ML-HSE06 on a learned potential's paths gives Se migration by the vacancy mechanism in GePbSe2 [Pc] (charge: -2, path: the easiest) a migration energy of 0.74 eV.
ML-r²SCAN+U on a learned potential's paths gives O vacancy hopping in O2Tc [P42/mnm] (ion charge: -2, path: the easiest) a migration energy of 1.71 eV.
ML-r²SCAN on a learned potential's paths gives Gd vacancy hopping in Gd3O12Sc5 [Ia-3d] (ion charge: 3, path: the easiest) a migration energy of 2.75 eV.
ML-r²SCAN+rVV10 on a learned potential's paths gives migration of the In interstitial in BiIn3Sb4 [P-43m] (ion charge: 3, path: the easiest) a migration energy of 0.64 eV.
ML-HSE06 on a learned potential's paths predicts that Ba migration by the interstitial mechanism in BaZr4O9 [P321] (charge: 2, path: the easiest) has a migration energy of 1.56 eV.
ML-HSE06 on a learned potential's paths predicts that Ti vacancy hopping in Cs4K2O7Ti2 [P21/c] (ion charge: 2, path: the easiest) has a migration energy of 1.71 eV.
ML-r²SCAN+rVV10 on a learned potential's paths predicts that Mn vacancy hopping in BiMnS5Sr2 [Cmc21] (ion charge: 2, path: the easiest) has a migration energy of 1.06 eV.
ML-r²SCAN on a learned potential's paths predicts that In migration by the vacancy mechanism in InN [P63mc] (charge: 3, path: the easiest) has a migration energy of 1.66 eV.
ML-HSE06 on a learned potential's paths predicts that Sn migration by the vacancy mechanism in SnVF4 [Cmmm] (charge: 2, path: the easiest) has a migration energy of 0.98 eV.
ML-r²SCAN on a learned potential's paths predicts that N vacancy hopping in C2InNNb4 [P-6m2] (path: the easiest) has a migration energy of 3.19 eV.
ML-r²SCAN on a learned potential's paths predicts that Ir vacancy hopping in Ga5IrLa [P4/mmm] (path: the easiest) has a migration energy of 2.92 eV.
ML-r²SCAN+rVV10 on a learned potential's paths predicts that Cu vacancy hopping in AsCuLa2 [Cmcm] (ion charge: 1, path: the easiest) has a migration energy of 0.98 eV.
ML-r²SCAN on a learned potential's paths predicts that O vacancy hopping in Co2IO6 [P2/m] (ion charge: -2, path: the easiest) has a migration energy of 1.07 eV.
ML-HSE06 on a learned potential's paths predicts that Te migration by the interstitial mechanism in MgZnTe2 [Pmc21] (path: the easiest) has a migration energy of 0.28 eV.
ML-HSE06 on a learned potential's paths gives Bi vacancy hopping in Al20BiGd11O48 [F222] (ion charge: 2, path: the easiest) a migration energy of 3.55 eV.
ML-HSE06 on a learned potential's paths gives Mg migration by the vacancy mechanism in MgSiAs2 [I-42d] (charge: 2, path: the easiest) a migration energy of 0.53 eV.
ML-HSE06 on a learned potential's paths gives Cs vacancy hopping in CsF4Y [Pnma] (ion charge: 1, path: the easiest) a migration energy of 0.55 eV.
ML-r²SCAN on a learned potential's paths gives migration of the O interstitial in In2OYb6 [Fm-3m] (path: the easiest) a migration energy of 1.31 eV.
ML-HSE06 on a learned potential's paths gives Ca vacancy hopping in CaO4Ti2 [Cmcm] (ion charge: 2, path: the easiest) a migration energy of 1.53 eV.
ML-r²SCAN on a learned potential's paths predicts that migration of the Ge interstitial in Ge2Pd [Pnnm] (path: the easiest) has a migration energy of 0.20 eV.
ML-r²SCAN+U on a learned potential's paths predicts that Zn vacancy hopping in La2O4Zn [Cmce] (ion charge: 2, path: the easiest) has a migration energy of 2.81 eV.
ML-r²SCAN on a learned potential's paths predicts that migration of the O interstitial in FeNaO2 [I-42d] (path: the easiest) has a migration energy of 1.03 eV.
ML-r²SCAN on a learned potential's paths predicts that Sr vacancy hopping in O41Sr7Te12V4 [P-1] (ion charge: 2, path: the easiest) has a migration energy of 1.59 eV.
ML-r²SCAN on a learned potential's paths predicts that Ag vacancy hopping in Ag2Cd3Li4S6Se6Si3 [C2] (ion charge: 1, path: the easiest) has a migration energy of 0.71 eV.
ML-r²SCAN on a learned potential's paths gives K vacancy hopping in K [Cmcm] (path: the easiest) a migration energy of 0.21 eV.
ML-r²SCAN on a learned potential's paths gives Mg vacancy hopping in As2MgSn [I-42d] (ion charge: 2, path: the easiest) a migration energy of 1.02 eV.
ML-r²SCAN on a learned potential's paths gives H migration by the interstitial mechanism in C6H2CaO4S [Pbcm] (charge: 4, path: the easiest) a migration energy of 0.47 eV.
ML-r²SCAN on a learned potential's paths predicts that migration of the Cu interstitial in Cu2Si [I4/mmm] (path: the easiest) has a migration energy of 0.09 eV.
ML-HSE06 on a learned potential's paths gives Al vacancy hopping in AlAu4S4 [I-42m] (ion charge: 3, path: the easiest) a migration energy of 1.57 eV.
ML-r²SCAN on a learned potential's paths gives Zn vacancy hopping in SeZn2 [I41/amd] (path: the easiest) a migration energy of 0.42 eV.
ML-r²SCAN on a learned potential's paths predicts that Ac vacancy hopping in Ac2O3 [P-3m1] (ion charge: 3, path: the easiest) has a migration energy of 2.12 eV.
ML-HSE06 on a learned potential's paths predicts that migration of the Zn interstitial in Al2O8SiZn7 [F-43m] (ion charge: 2, path: the easiest) has a migration energy of 0.56 eV.